Values estimated by a neural network for known or invented materials (not first-principles results).

ML-r²SCAN+D3 run on amorphous Sn14As7Se34S45 (remark: a learned potential made the glass) finished: predicted Eg excluding tail states = 1.64 eV
ML-r2SCAN run on GeO22Pr4TiW4 (Cc, monoclinic), (110) slab (remark: 4f levels left out) finished: ionization potential (IP) = 7.03 eV